Al$_{0.1875}$Ga$_{0.8125}$N/In$_{0.25}$Al$_{0.75}$N interface on ZnO(0001) / ML-HSE06+SOC (remark: this method failed a lab check) / electron barrier from the first layer into the second: -0.04 eV
Si$_{0.90625}$Sn$_{0.09375}$/GaAs$_{0.3125}$P$_{0.6875}$ interface on GaAs(110) / ML-HSE06+SOC (remark: this method failed a lab check) / electron barrier from the first layer into the second: 0.48 eV